At the ML-r2SCAN+U shifted to the HSE06 gap level, LaCrO3 [Pnma] shows a predicted onset energy in excess of the band gap E_g of 0.289 eV.

According to ML-r2SCAN+rVV10 shifted to the HSE06 gap, KH7C3O3 [C2/m, No. 12] has a predicted onset energy in excess of the band gap E_g of 0.438 eV.

According to ML-r2SCAN shifted to the HSE06 gap, Ca3V2O8 [R-3m] has a predicted onset energy in excess of the band gap E_g of 0.168 eV.

At the ML-r2SCAN+rVV10 shifted to the HSE06 gap level, In2BrCl3F2 [P21/c, No. 14] shows a predicted onset energy in excess of the band gap E_g of 0.210 eV.

At the ML-r2SCAN shifted to the HSE06 gap level, Ag12P2BrO10F [F-43m, No. 216] shows a predicted onset energy in excess of the band gap E_g of 0.553 eV.

According to ML-r2SCAN+rVV10 shifted to the HSE06 gap, PbB2S4 [Cccm, No. 66] has a predicted onset energy in excess of the band gap E_g of 0.423 eV.

At the ML-r2SCAN+U+rVV10 shifted to the HSE06 gap level, Cs2RbFeBr5F [Cm] shows a predicted onset energy in excess of the band gap E_g of 0.140 eV.

At the ML-r2SCAN shifted to the HSE06 gap with spin–orbit coupling level, K3Ac2SbS6 [C2/m] shows a predicted onset energy in excess of the band gap E_g of 0.094 eV.

At the ML-r2SCAN+rVV10 shifted to the HSE06 gap level, ICl [Cmcm, No. 63] shows a predicted onset energy in excess of the band gap E_g of 0.339 eV.

According to ML-r2SCAN shifted to the HSE06 gap, ZnLaAgS3 [C2/m, No. 12] has a predicted onset energy in excess of the band gap E_g of 0.634 eV.

At the ML-r2SCAN+rVV10 shifted to the HSE06 gap level, LiSr2GaS4 [P21/m, No. 11] shows a predicted onset energy in excess of the band gap E_g of 0.885 eV.

At the ML-r2SCAN+rVV10 shifted to the HSE06 gap level, C12H14CdCl2As2 [P21/c, No. 14] shows a predicted onset energy in excess of the band gap E_g of 0.107 eV.

According to ML-r2SCAN+rVV10 shifted to the HSE06 gap, C42H30N2O2 [P-1, No. 2] has a predicted onset energy in excess of the band gap E_g of 0.045 eV.

According to ML-r2SCAN+rVV10 shifted to the HSE06 gap, Ar3Cs6SnTePb3 [P-1, No. 2] has a predicted onset energy in excess of the band gap E_g of 0.156 eV.

At the ML-r2SCAN+U shifted to the HSE06 gap level, Fe3TiW2(PO4)6 [P1, No. 1] shows a predicted onset energy in excess of the band gap E_g of 0.075 eV.

At the ML-r2SCAN shifted to the HSE06 gap level, LiAlH3BP2O10 [C2/c, No. 15] shows a predicted onset energy in excess of the band gap E_g of 0.807 eV.

At the ML-r2SCAN shifted to the HSE06 gap level, Na5AlCdOF8 [Imm2, No. 44] shows a predicted onset energy in excess of the band gap E_g of 0.625 eV.

At the ML-r2SCAN+rVV10 shifted to the HSE06 gap level, CdSb2Te4 [C2/m, No. 12] shows a predicted onset energy in excess of the band gap E_g of 0.403 eV.

At the ML-r2SCAN+rVV10 shifted to the HSE06 gap level, RbCeHgSe3 [Cmcm] shows a predicted onset energy in excess of the band gap E_g of 0.379 eV.

According to ML-r2SCAN shifted to the HSE06 gap, Cs2Ac12H2PtC29 [C2/m, No. 12] has a predicted onset energy in excess of the band gap E_g of 0.300 eV.

According to ML-r2SCAN shifted to the HSE06 gap, Li2InAlS4 [I-4] has a predicted onset energy in excess of the band gap E_g of 0.060 eV.

According to ML-r2SCAN+U shifted to the HSE06 gap, Cs14Y7MoBr44 [P1, No. 1] has a predicted onset energy in excess of the band gap E_g of 0.495 eV.

At the ML-r2SCAN+U shifted to the HSE06 gap level, CrVF6 [P-1, No. 2] shows a predicted onset energy in excess of the band gap E_g of 0.103 eV.

According to ML-r2SCAN shifted to the HSE06 gap, CaCuPt2O6 [P1, No. 1] has a predicted onset energy in excess of the band gap E_g of 0.107 eV.

At the ML-r2SCAN+U shifted to the HSE06 gap level, Hf2Cr2CuC3O14 [P21] shows a predicted onset energy in excess of the band gap E_g of 0.102 eV.

According to ML-r2SCAN shifted to the HSE06 gap with spin–orbit coupling, Li4Y3ScS8 [R-3m, No. 166] has a predicted onset energy in excess of the band gap E_g of 0.658 eV.

At the ML-r2SCAN+rVV10 shifted to the HSE06 gap level, BaSc2Se4 [Pnma, No. 62] shows a predicted onset energy in excess of the band gap E_g of 0.668 eV.

At the ML-r2SCAN shifted to the HSE06 gap level, Sr3NpPu2O9 [C2/m] shows a predicted onset energy in excess of the band gap E_g of 0.112 eV.

At the ML-r2SCAN+rVV10 shifted to the HSE06 gap level, C16H10CdN6O2 [P-1, No. 2] shows a predicted onset energy in excess of the band gap E_g of 0.057 eV.

At the ML-r2SCAN+rVV10 shifted to the HSE06 gap level, LuH12PdC8N5Cl6 [P-1] shows a predicted onset energy in excess of the band gap E_g of 0.165 eV.

At the ML-r2SCAN shifted to the HSE06 gap level, Sr2Ca10Ge6As3P13 [C2, No. 5] shows a predicted onset energy in excess of the band gap E_g of 0.451 eV.

According to ML-r2SCAN+rVV10 shifted to the HSE06 gap, In2HgTe2Se2 [P1] has a predicted onset energy in excess of the band gap E_g of 0.105 eV.